Learned estimates of DFT results for real and hypothetical materials (not first-principles results).

1. crystalline Os3ZrC4 on amorphous ZrO2: ML-DFT-r2SCAN (remark: a learned potential made the glass; this method failed a lab check) effective workfunction Φ_eff 4.21 eV
2. crystalline Hf3VN4 on amorphous HfO2: ML-DFT-r2SCAN (remark: a learned potential made the glass; this method failed a lab check) effective workfunction Φ_eff 3.58 eV
3. crystalline Pd₃RhC₄ on top of a-HfO₂, with 4.5 interfacial O atoms per nm²: ML-DFT-r2SCAN (remark: a learned potential made the glass; this method failed a lab check) effective workfunction Φ_eff 4.66 eV
4. crystalline CuNb on top of a-ZrO₂: ML-DFT-r2SCAN (remark: a learned potential made the glass; this method failed a lab check) effective workfunction Φ_eff 3.76 eV
5. crystalline Hf₃VN₄ on top of a-HfO₂, with 4.5 interfacial O atoms per nm²: ML-DFT-r2SCAN (remark: a learned potential made the glass; this method failed a lab check) effective workfunction Φ_eff 4.14 eV
6. Ir₃Lu on top of a-ZrO₂: ML-DFT-r2SCAN (remark: a learned potential made the glass; this method failed a lab check) effective workfunction Φ_eff 4.14 eV
7. Re₃Ru on top of a-HfO₂, with 2 interfacial O atoms per nm²: ML-DFT-r2SCAN (remark: a learned potential made the glass; this method failed a lab check) effective workfunction Φ_eff 4.39 eV
8. CaLu on amorphous Al2O3: ML-DFT-r2SCAN (remark: a learned potential made the glass; this method failed a lab check) effective workfunction Φ_eff 3.27 eV
9. Ru₃Mn on top of a-HfO₂: ML-DFT-r2SCAN (remark: a learned potential made the glass; this method failed a lab check) effective workfunction Φ_eff 4.29 eV
10. Nb3Pb on amorphous Al2O3 with 7 O/nm² between them: ML-DFT-r2SCAN (remark: a learned potential made the glass; this method failed a lab check) effective workfunction Φ_eff 4.67 eV
11. crystalline Ir₃Cu on top of a-HfO₂, with 7 interfacial O atoms per nm²: ML-DFT-r2SCAN (remark: a learned potential made the glass; this method failed a lab check) effective workfunction Φ_eff 5.97 eV
12. La₃Ag on top of a-SiO₂: ML-DFT-r2SCAN (remark: a learned potential made the glass; this method failed a lab check) effective workfunction Φ_eff 3.18 eV
13. Sb₃V on top of a-HfO₂: ML-DFT-r2SCAN (remark: a learned potential made the glass; this method failed a lab check) effective workfunction Φ_eff 4.52 eV
14. ZrN on amorphous ZrO2: ML-DFT-r2SCAN (remark: a learned potential made the glass; this method failed a lab check) effective workfunction Φ_eff 3.49 eV
15. crystalline SbW on top of a-Al₂O₃: ML-DFT-r2SCAN (remark: a learned potential made the glass; this method failed a lab check) effective workfunction Φ_eff 4.53 eV
16. crystalline W₃AlC₄ on top of a-Al₂O₃: ML-DFT-r2SCAN (remark: a learned potential made the glass; this method failed a lab check) effective workfunction Φ_eff 4.05 eV
17. crystalline NbZrN₂ on top of a-Al₂O₃: ML-DFT-r2SCAN (remark: a learned potential made the glass; this method failed a lab check) effective workfunction Φ_eff 4.08 eV
18. crystalline NbAlC2 on amorphous Al2O3: ML-DFT-r2SCAN (remark: a learned potential made the glass; this method failed a lab check) effective workfunction Φ_eff 3.71 eV
19. crystalline Ni₃Al on top of a-ZrO₂, with 7 interfacial O atoms per nm²: ML-DFT-r2SCAN (remark: a learned potential made the glass; this method failed a lab check) effective workfunction Φ_eff 4.86 eV
20. crystalline AlZn on amorphous HfO2: ML-DFT-r2SCAN (remark: a learned potential made the glass; this method failed a lab check) effective workfunction Φ_eff 3.56 eV
21. largely disordered NiTa on top of a-HfSiO₄, with 4.5 interfacial O atoms per nm²: ML-DFT-r2SCAN (remark: a learned potential made the glass; this method failed a lab check) effective workfunction Φ_eff 4.53 eV
22. crystalline Cd on top of a-HfO₂: ML-DFT-r2SCAN (remark: a learned potential made the glass; this method failed a lab check) effective workfunction Φ_eff 3.98 eV
23. AuPd on top of a-Al₂O₃: ML-DFT-r2SCAN (remark: a learned potential made the glass; this method failed a lab check) effective workfunction Φ_eff 5.14 eV
24. NiRh on top of a-ZrO₂: ML-DFT-r2SCAN (remark: a learned potential made the glass; this method failed a lab check) effective workfunction Φ_eff 4.60 eV
25. Lu₃Sn on top of a-Al₂O₃: ML-DFT-r2SCAN (remark: a learned potential made the glass; this method failed a lab check) effective workfunction Φ_eff 3.41 eV
26. BaPb on top of a-ZrO₂: ML-DFT-r2SCAN (remark: a learned potential made the glass; this method failed a lab check) effective workfunction Φ_eff 3.54 eV
27. Nb3V on amorphous ZrO2: ML-DFT-r2SCAN (remark: a learned potential made the glass; this method failed a lab check) effective workfunction Φ_eff 3.89 eV
28. Nb₃Re on top of a-Al₂O₃: ML-DFT-r2SCAN (remark: a learned potential made the glass; this method failed a lab check) effective workfunction Φ_eff 3.87 eV
29. W₃Os on top of a-HfO₂: ML-DFT-r2SCAN (remark: a learned potential made the glass; this method failed a lab check) effective workfunction Φ_eff 3.97 eV
30. crystalline Nb₃ZrN₄ on top of a-SiO₂: ML-DFT-r2SCAN (remark: a learned potential made the glass; this method failed a lab check) effective workfunction Φ_eff 4.09 eV
31. MoN on top of a-HfO₂, with 4.5 interfacial O atoms per nm²: ML-DFT-r2SCAN (remark: a learned potential made the glass; this method failed a lab check) effective workfunction Φ_eff 5.00 eV
32. Tc₃Ir on top of a-SiO₂: ML-DFT-r2SCAN (remark: a learned potential made the glass; this method failed a lab check) effective workfunction Φ_eff 4.33 eV